Estimated by a model fitted to DFT

surrogate HSE06 run on germanium, Se_Ge–V_Ge pair, q = +1 finished: hopping barrier for long-range diffusion = 1.5 eV
surrogate HSE06 run on wurtzite AlN, Ca occupying one Al site and P on the N sublattice side by side (remark: shallow levels aren't counted) finished: location of ε(+3/+2) above the valence band edge = 0.95 eV
ML-predicted HSE06 run on 4H-SiC, N interstitial in the first coordination shell of Al on the C sublattice finished: energy gain upon Al_C(-1) + N_i(-1) → Al_C–N_i(-2) = -0.3 eV
estimated HSE06 run on periclase (MgO), K_i defect in the first coordination shell of F on the O sublattice finished: binding energy (attraction positive) for F_O(+1) + K_i(+1) → F_O–K_i(+2) = -0.42 eV
estimated HSE06 run on zircon-type ZrSiO4, Ti on the Zr site beside Hf substituting for Si finished: binding energy (positive if they attract) (Hf_Si(0) + Ti_Zr(-1) → Hf_Si–Ti_Zr(-1)) = 0.27 eV
surrogate HSE06 run on bixbyite In2O3, Ga_O-Ge_In pair (remark: shallow levels aren't counted) finished: charge transition level (+2/+1) below the conduction band minimum = 0.77 eV
ML-estimated HSE06 run on sinoite (Si2N2O), 1NN complex of substitutional Li on the Si site with I substituting for N (remark: shallow levels aren't counted) finished: ε(0/-1) referenced to the valence band edge = 2.9 eV
ML-predicted r2SCAN meta-GGA run on MoS2 (P63/mmc), vanadium migration by the interstitial mechanism, bulk 2H, charge +1 finished: migration barrier = 1.17 eV
estimated HSE06 run on α-quartz SiO2, Ge_Si-Sb_Si pair finished: binding energy of the +1 complex = -0.01 eV
ML-predicted HSE06 run on corundum (Al2O3), 1NN complex of Ti on the Al sublattice with an extra Ni atom between lattice sites (remark: shallow levels aren't counted) finished: E(+3/+2) − E_VBM = 2.2 eV
surrogate r2SCAN run on CoSi2, Au(Si) diffusing via V(Si), fluorite-type finished: migration energy = 1.73 eV
estimated HSE06 run on m-HfO2, Cu interstitial beside Ti at a Hf site finished: binding energy (Fermi level at the conduction band's bottom) = -0.08 eV
ML-predicted HSE06 run on rutile SnO2, N_i interstitial beside Sr at a Sn site (remark: shallow levels aren't counted) finished: 0/-1 level relative to the VBM = 2.27 eV
ML-estimated HSE06 run on Hf0.5Zr0.5O2 in hafnia's polar orthorhombic form, with Hf and Zr in alternate (001) planes, Na_Zr-V_Hf pair finished: complex binding energy for total charge 0 = 1.48 eV
surrogate HSE06 run on beta-Ga2O3 (C2/m), Ag-on-Ga substitution as a nearest neighbour of a single F atom replacing O (remark: shallow levels aren't counted) finished: transition level above valence band (+2/+1) = 0.19 eV
ML-HSE06 run on bulk hexagonal BN, nearest-neighbor pair of S in place of one N atom and substitutional La on the B sublattice finished: complex binding energy with E_F at the valence band's top = -0.08 eV
ML-estimated HSE06 run on CuAu-I ordered InGaAs2 (P-4m2), 1NN complex of substitutional Sc on the Ga site with a single Nb atom replacing In, an ordered alloy finished: binding energy evaluated at the valence band's top = 0.04 eV
ML-estimated HSE06 run on wurtzite GaN, nearest-neighbour configuration of Ta occupying one Ga site and B on the Ga sublattice finished: charge-neutral pair binding energy = 0.34 eV
ML-predicted HSE06 run on rutile TiO2, substitutional Re on the Ti site paired with an extra F atom between lattice sites at nearest-neighbour distance finished: binding energy for E_F pinned at the host's own trapped hole's level = -0.2 eV
surrogate r2SCAN run on Ir (Fm-3m), hafnium hopping via vacancies, fcc, on Ir's site, paired with a vacancy of Ir finished: hopping barrier for long-range diffusion = 2.52 eV
ML-predicted HSE06 run on zinc-blende AlAs, C on As moving with a neighbouring V_As in charge state 0 finished: long-range migration barrier = 2.61 eV
ML-estimated HSE06 run on 2H-WSe2 (P63/mmc), sodium substituting for tungsten paired with the selenium vacancy finished: binding energy (positive if they attract) (Na_W(-2) + v_Se(0) → Na_W–v_Se(-2)) = 1.31 eV
estimated HSE06 run on hexagonal La2O3 (P-3m1), extra F atom between lattice sites and interstitial N on neighbouring sites finished: fixed-charge binding energy (q = 0) = 0.61 eV
estimated r2SCAN run on HfSiO4 (I41/amd), interstitial Bi diffusion, zircon-type, charge -1 finished: migration enthalpy = 0.52 eV